Neural-network predictions.

compound; symmetry; case; method; remark; result
amorphous Sn61Hf20Ga19 oxide; -; -; ML-r2SCAN with HSE06's shift; "a learned potential made the glass; this method failed a lab check"; refractive index at 633 nm 2.037
orthorhombic Zn₂Yb₂Gd₄O₁₁; Ibam; -; ML-r2SCAN+U; -; mh* (DOS) 3.17 mₑ
tetragonal Al₂Hf₂O₅Te₂; I4/mmm; at T = 300 K; ML-r2SCAN meta-GGA; -; 90% thermal conductivity accumulation frequency 227 cm-1
cubic LaCoGa₃; Pm3̄m; -; ML-r2SCAN meta-GGA; -; logarithmic volume derivative of the magnetic moment 4.24